Properties predicted by machine learning (not simulated directly)

Q: What does ML-r²SCAN+rVV10 give for amorphous Ta38In28Se34 (remark: a learned potential made the glass)?
A: The Young's modulus is 59 GPa.

Task: estimate the ML-r2SCAN meta-GGA result for amorphous Ni59Co33Si8 (remark: a learned potential made the glass; the modulus is about 15% above a fully relaxed glass's).
Answer: Young's modulus 139 GPa

Task: estimate the ML-r2SCAN meta-GGA result for a-Ni₆₉Ta₃₁ (remark: a learned potential made the glass; the modulus is about 15% above a fully relaxed glass's).
Answer: Young's modulus 148 GPa

Q: What does ML-r²SCAN+rVV10 give for non-crystalline Ge₉₇Te₃ (remark: a learned potential made the glass)?
A: The Young's modulus is 75 GPa.